Machine-learning estimates, not calculations

Formula & Method & Remark & Work of separation [J/m²] \\
\hline
trinickel boride (010) on titanium(10-11) & ML-estimated r2SCAN+rVV10 & - & 5.6 \\
P-6m2 WC(10-10) on R-3m Ba2PCl(10-14) & ML-estimated r2SCAN+rVV10 & this method failed a lab check: work of separation & 1.5 \\
CoPt(001) on NdCd(110) & ML-estimated r2SCAN+rVV10 & - & 3.6 \\
Fd-3m Ge(110) on Pn-3m SiC2N4(110) & ML-estimated r2SCAN+rVV10 & - & 0.9 \\
indium(001) on LuRh$_{2}$(100) & ML-estimated r2SCAN+rVV10 & - & 3 \\
film of scandium(0001) on titanium dioxide (101) (anatase structure) & ML-estimated r2SCAN+rVV10 & this method failed a lab check: a work of adhesion's change between two substrates & 2.9 \\
calcium telluride (100) on hexagonal gallium nitride (10-10) & ML-estimated r2SCAN+rVV10 & - & 0.7 \\
Ti$_{2}$AlC(0001) on CaZnF$_{4}$(001) & ML-estimated r2SCAN+rVV10 & this method failed a lab check: work of separation & 2.6 \\
AuSn(0001) on hexagonal zinc sulfide (0001)A [4H polytype] & ML-estimated r2SCAN+rVV10 & this method failed a lab check: work of separation & 1.3 \\
Ibam V6Si5(010) on Pmmn RuB2(001) & ML-estimated r2SCAN+rVV10 & - & 3.9 \\
YbIn(110) on Ir$_{3}$Si(101) & ML-estimated r2SCAN+rVV10 & - & 3.5 \\
hexagonal gallium nitride (0001)A on t-ZrO$_{2}$(101) & ML-estimated r2SCAN+rVV10 & - & 1.8 \\
P-6m2 WN(0001) on Im-3m W(111) & ML-estimated r2SCAN+rVV10 & - & 6.5 \\
LiPb(11-20) on V$_{8}$N(100) & ML-estimated r2SCAN+rVV10 & - & 2.4 \\
film of beryllium(0001) on Ti-terminated pentatitanium trisilicide (10−11) (Mn5Si3 type) & ML-estimated r2SCAN+rVV10 & this method has passed no lab check, and failed one on pairs that react & 3 \\
CaAg(001) on gallium(100) & ML-estimated r2SCAN+rVV10 & - & 1.8 \\
P-3m1 Ag2F(10-10) on P4/mmm NbRu(110) & ML-estimated r2SCAN+rVV10 & - & 2.9 \\
HoMg(100) on cadmium diphosphide (100) & ML-estimated r2SCAN+rVV10 & this method failed a lab check: work of separation & 2.4 \\
titanium(0001) on lithium phosphate (110) & ML-estimated r2SCAN+rVV10 & this method failed a lab check: work of separation & 1.1 \\
Fd-3m YNi2(110) on P42/mnm MoO2(001) & ML-estimated r2SCAN+rVV10 & - & 2.9 \\
titanium(III) oxide (0001) on TaRu(110) & ML-estimated r2SCAN+rVV10 & - & 2.8 \\
monoclinic molybdenum ditelluride (001) on copper(100) & ML-estimated r2SCAN+rVV10 & - & 1.2 \\
yttrium dodecaboride (110) on cubic carbon(100) & ML-estimated r2SCAN+rVV10 & this method failed a lab check: work of separation & 5.2 \\
P4/mmm NbRu(110) on Fm-3m Au(100) & ML-estimated r2SCAN+rVV10 & - & 3.6 \\
film of zirconium(0001) on ditungsten boride (101) (CuAl2 type) & ML-estimated r2SCAN+rVV10 & this method has passed no lab check, and failed one on pairs that react & 5.2 \\
Cu$_{3}$Al(100) on hafnium diselenide (0001) & ML-estimated r2SCAN+rVV10 & this method failed a lab check: work of separation & 0.5 \\
film of aluminum(111) on tantalum nitride (110) (rock salt structure) & ML-estimated r2SCAN+rVV10 & this method has passed no lab check, and failed one on pairs that react & 3.4 \\
cesium tellurium bromide (100) on CZTS(001) & ML-estimated r2SCAN+rVV10 & - & 0.3 \\
Ba$_{2}$ZnSb$_{2}$(010) on strontium carbonate (101) & ML-estimated r2SCAN+rVV10 & - & 0.9 \\
C2/m Nb2Se(001) on Pm-3m CoAl(111) & ML-estimated r2SCAN+rVV10 & - & 2.5 \\
Fm-3m Xe(110) on Fd-3m La2Zr2O7(110) & ML-estimated r2SCAN+rVV10 & - & 0.2 \\
calcium orthostannate (010) on dysprosium oxytelluride (101) & ML-estimated r2SCAN+rVV10 & - & 1.4 \\